Neural-network predictions for known or invented materials

| Formula | Method | Remark | Schottky barrier Φn [eV] |
|---|---|---|---|
| hexagonal TaS2(0001) on top of B3 AlSb(111)B, coincidence cell 3 | ML-r²SCAN+rVV10 with HSE06 band edges | this method failed a lab check | 1.27 |
| cubic Ca(100) on top of tetragonal ThOTe(001) | ML-r²SCAN+rVV10 with HSE06 band edges | this method failed a lab check | -0.40 |
| D019 Ti3Al(0001) on top of orthorhombic ScAlO3(110) | ML-r²SCAN+rVV10 with HSE06 band edges | this method failed a lab check | 2.09 |
| hexagonal TaB2(0001) on top of cubic AlAs(110) | ML-r²SCAN+rVV10 with HSE06 band edges | this method failed a lab check | 0.58 |
| body-centered cubic Mo(110) on top of cubic AlP(100) | ML-r²SCAN+rVV10 with HSE06 band edges | this method failed a lab check | 0.98 |
| monoclinic CuAl(001) on top of stannite-type Cu2CdSnTe4(001) | ML-r²SCAN+rVV10 with HSE06 band edges | this method failed a lab check | 0.13 |
| tetragonal TiSb2(101) on top of trigonal SrMg2Bi2(0001) | ML-r²SCAN+rVV10 with HSE06 band edges | this method failed a lab check | 0.75 |
| cubic ZrB12(110) on top of PuBr3-type DyCl3(001) | ML-r²SCAN+rVV10 with HSE06 band edges | this method failed a lab check; 4f levels left out | 0.62 |
| CrB-type TaB(001) on top of trigonal ZrS2(0001) | ML-r²SCAN+rVV10 with HSE06 band edges | this method failed a lab check | 0.24 |
| ζ-Fe2N-type V2C(010) on top of rhombohedral Bi2Te3(0001) | ML-r²SCAN+rVV10 with HSE06 band edges | this method failed a lab check | -0.61 |
| orthorhombic HfSi(110) on top of trigonal BaMg2P2(0001) | ML-r²SCAN+rVV10 with HSE06 band edges | this method failed a lab check | 0.40 |
| cubic Pd3Sn(100) on top of bixbyite Dy2O3(110) | ML-r²SCAN+rVV10 with HSE06 band edges | this method failed a lab check; 4f levels left out | 2.65 |